Machine-learning estimates, not calculations

| Formula | Space group | Case | Theory | Result |
|---|---|---|---|---|
| 3C-SiC | - | nearest-neighbour configuration of the Cl_i defect and the Ga_Si substitutional defect | ML-HSE06 | binding energy (positive if they attract) (Ga_Si(-1) + Cl_i(+1) → Ga_Si–Cl_i(0)) 0.86 eV |
| wurtzite AlN | P63mc | complex of substitutional magnesium on the aluminum site and a vanadium interstitial | surrogate DFT-HSE06 | E_bind (energy cost of separating the pair) for (Mg_Al-vanadium_i)^{-} from Mg_Al^{-} + vanadium_i^{0} 0.36 eV |